Approximate values from a learned model for possibly hypothetical materials (not first-principles results):

[ML-r2SCAN+rVV10] cubic BaSnO3(100) with a rock-salt PaN(100) overlayer, fit 2 (remark: this method failed a lab check): work of separation = 3.33 J/m²
[ML-r2SCAN+rVV10] monoclinic LaNbO4(110) with a cubic LiCl(100) overlayer (remark: this method failed a lab check): work of separation = 0.60 J/m²